Properties predicted by machine learning for known or invented materials (not first-principles results)

When Sr5Ni2Al in I4/mcm, #140 is calculated with ML-r²SCAN, the plasma frequency is 1.97 eV. When Ba2LaGa7Ni5 in R-3, #148 is calculated with ML-r²SCAN, the plasma frequency is 2.80 eV. We ran ML-r²SCAN on SmIrSi3 in I4mm and found that its plasma frequency is 4.16 eV. When Au3Co2 in P-3m1, #164 is calculated with ML-r²SCAN, the plasma frequency is 6.00 eV.